These calculated values have been blurred a little, so none is exact.

The approximate hybrid DFT (HSE06) functional places the metastable double donor level (2+/1+) below Ec for the Ga_Si-C_O associate in α-quartz SiO₂ (remark: C_O–Ga_Si(+1) has rearranged away from the named sites; C_O–Ga_Si can rearrange into a lower defect) at 6.33 eV.
For a film of MgMoO₄ (010) [C2/m] on BeSiN₂ (010) [Pna2₁], the approximate r2SCAN+rVV10 with HSE06 band edges valence-band offset (MgMoO₄ minus BeSiN₂) is about -1.18 eV.
The approximate DFT (r2SCAN) E_seg (relative to bulk In₀.₅Al₀.₅As) for interstitial F at the In₀.₅Al₀.₅As/In₀.₅Ga₀.₅As(001) interface (1.44×10¹⁴ per cm²) is -0.08 eV.
As for substitutional Sn on Si site 2 (5 Ti and 2 Si neighbors) in the film of the amorphous Ti₀.₅₀Si₀.₅₀/Si contact (sample 4), the n-SBH change with approximate r2SCAN (VASP, relaxed, force limit: 0.01, spin orbit: False) comes out at -0.05 eV.
For the p-type Schottky barrier height for the AuIn₂–Si (110) interface (remark: this method failed its lab check), the approximate r2SCAN with HSE06 band edges value is 0.3 eV.
The valence-band offset (BaTiO₃ minus SiC) for a film of BaTiO₃ (100) [Amm2] on SiC (110) [F-43m], according to approximate r2SCAN+rVV10 with HSE06 band edges, is about -1.83 eV.
Entry for Cu2WS4 on PbFI: approximate r2SCAN+rVV10 with HSE06 band edges conduction-band offset (Cu₂WS₄ minus PbFI) = about 0.6 eV.
For the Liᵢ-Mg_Si associate in α-quartz SiO₂ (#154), the acceptor level (0/1−) above Ev at the approximate DFT (r2SCAN) level of theory is about 0.72 eV.
